Learned estimates of DFT results for possibly hypothetical materials:

ML-r²SCAN with hybrid band edges run on a-Ba0.7Nb0.3O1.45 deposited on InP (remark: a learned potential made the glass; this method failed a lab check) finished: conduction-band offset (Ba0.7Nb0.3O1.45 minus InP) = 2.20 eV
ML-r²SCAN with hybrid band edges run on a-Hf0.6Y0.4O1.8 deposited on 4H-SiC (remark: a learned potential made the glass; this method failed a lab check) finished: conduction-band offset (Hf0.6Y0.4O1.8 minus 4H-SiC) = 0.59 eV
ML-r²SCAN with hybrid band edges run on a-Tm0.7P0.3O1.8 deposited on 4H-SiC (remark: a learned potential made the glass; this method failed a lab check; 4f levels left out) finished: conduction-band offset (Tm0.7P0.3O1.8 minus 4H-SiC) = 1.62 eV
ML-r²SCAN with hybrid band edges run on amorphous Ca0.7Ga0.3O0.99N0.11 on 4H-SiC (remark: a learned potential made the glass; this method failed a lab check) finished: conduction-band offset (Ca0.7Ga0.3O0.99N0.11 minus 4H-SiC) = -0.71 eV
ML-r²SCAN with hybrid band edges run on a-In0.6Sm0.4O0.91N0.39 deposited on GaAs (remark: a learned potential made the glass; this method failed a lab check; 4f levels left out) finished: conduction-band offset (In0.6Sm0.4O0.91N0.39 minus GaAs) = -0.49 eV
ML-r²SCAN with hybrid band edges run on amorphous Ga0.9Al0.1O1.5 on Ge (remark: a learned potential made the glass; this method failed a lab check) finished: conduction-band offset (Ga0.9Al0.1O1.5 minus Ge) = 0.48 eV
ML-r²SCAN with hybrid band edges run on a-Pr0.7B0.3O1.5 deposited on GaAs (remark: a learned potential made the glass; this method failed a lab check; 4f levels left out) finished: conduction-band offset (Pr0.7B0.3O1.5 minus GaAs) = 2.25 eV
ML-r²SCAN with hybrid band edges run on amorphous Ge0.6Hf0.4O2 on monolayer WSe2 (remark: a learned potential made the glass; this method failed a lab check) finished: conduction-band offset (Ge0.6Hf0.4O2 minus WSe2) = 0.43 eV
ML-r²SCAN with hybrid band edges run on a-GaN deposited on GaN (remark: a learned potential made the glass; this method failed a lab check) finished: conduction-band offset (insulator minus the semiconductor) = 0.31 eV
ML-r²SCAN with hybrid band edges run on amorphous Ta0.6Ge0.4O2.3 on InAs (remark: a learned potential made the glass; this method failed a lab check) finished: conduction-band offset (Ta0.6Ge0.4O2.3 minus InAs) = 2.83 eV
ML-r²SCAN with hybrid band edges run on a-LaO0.33N0.78 deposited on 4H-SiC (remark: a learned potential made the glass; this method failed a lab check) finished: conduction-band offset (La1O0.33N0.78 minus 4H-SiC) = -0.79 eV
ML-r²SCAN with hybrid band edges run on a-Al0.9Sr0.1O1.76N0.2 deposited on GaN (remark: a learned potential made the glass; this method failed a lab check) finished: conduction-band offset (Al0.9Sr0.1O1.76N0.2 minus GaN) = 2.54 eV